Machine-learning estimates, not calculations

Formula, Theory, Remark, Result
tetragonal InGaAs2 (001) [zincblende (100)]/rhombohedral CuGaO2 (01-12) stack, ML-r2SCAN+rVV10, -, separation work 0.8 J/m2
Pt3Sn (111) on corundum-structured Ga2O3 (11−20), ML-r2SCAN+rVV10, this method failed a lab check: a work of adhesion's change between two substrates, ideal work of separation (W_sep) 1.3 J/m2
P6/mmm NbB2(10-11) on R-3 ZnTiO3(0001), ML-r2SCAN+rVV10, this method failed a lab check: work of separation, separation work 1.2 J/m2
fcc Cu (100)/rhombohedral ZnSnF6 (11-20) stack, ML-r2SCAN+rVV10, this method failed a lab check: work of separation, separation work 0.9 J/m2
orthorhombic PtGe2 (101)/hexagonal Ta2GaC (0001) stack, ML-r2SCAN+rVV10, -, separation work 3.9 J/m2
P4/mmm CoPt(101) on Pnma Pt2Ge3(201), ML-r2SCAN+rVV10, -, separation work 3.1 J/m2
Fd-3m C(100) on Imm2 SrSi6N8(010), ML-r2SCAN+rVV10, -, separation work 3.8 J/m2
P-6m2 MoP(10-10) on Fd-3m Gd2Ti2O7(100), ML-r2SCAN+rVV10, this method failed a lab check: work of separation, separation work 1.3 J/m2
Fm-3m Ag(111) on Pm-3m PrB6(111), ML-r2SCAN+rVV10, -, separation work 1.5 J/m2
body-centered cubic Mo (110)/cubic CsBr (110) stack, ML-r2SCAN+rVV10, this method failed a lab check: work of separation, separation work 0.5 J/m2
P6/mmm NdGa2(0001) on P4/mmm PdHg(110), ML-r2SCAN+rVV10, -, separation work 2.5 J/m2
Pa-3 PtP2(110) on Pnma CaSnO3(001), ML-r2SCAN+rVV10, -, separation work 1.7 J/m2
orthorhombic HfSi2 (010)/tetragonal MoO2 (001) stack, ML-r2SCAN+rVV10, -, separation work 3.8 J/m2
I4/mcm Mo2B(001) on P63/mmc MoS2(0001), ML-r2SCAN+rVV10, this method failed a lab check: work of separation, separation work 1.9 J/m2
orthorhombic Fe3Al2Si4 (010)/tetragonal AgInS2 (101) stack, ML-r2SCAN+rVV10, this method failed a lab check: work of separation, separation work 1.9 J/m2
B1 HoS (100)/cubic Cu3TaSe4 (110) stack, ML-r2SCAN+rVV10, this method failed a lab check: work of separation, separation work 0.9 J/m2
Pm-3m ZrIr3(100) on Fm-3m Al(100), ML-r2SCAN+rVV10, -, separation work 6.7 J/m2
cubic HoTe (100)/cubic CdS (110) stack, ML-r2SCAN+rVV10, this method failed a lab check: work of separation, separation work 0.8 J/m2
orthorhombic CaNb2O4 (100)/cubic CdSe (100) stack, ML-r2SCAN+rVV10, -, separation work 0.9 J/m2
Fm-3m K2Pt(110) on Ia-3 Gd2O3(110), ML-r2SCAN+rVV10, -, separation work 1.5 J/m2
full-Heusler Co2FeSi (111)/hexagonal ScTe (10-13) stack, ML-r2SCAN+rVV10, -, separation work 3 J/m2
face-centered cubic Pt (111)/orthorhombic TiGe2 (010) stack, ML-r2SCAN+rVV10, -, separation work 3.8 J/m2
cubic ZrB12 (111)/tetragonal MoSi2 (110) stack, ML-r2SCAN+rVV10, -, separation work 4 J/m2
β-DyH2 (110)/cubic YIr2 (110) stack, ML-r2SCAN+rVV10, -, separation work 3 J/m2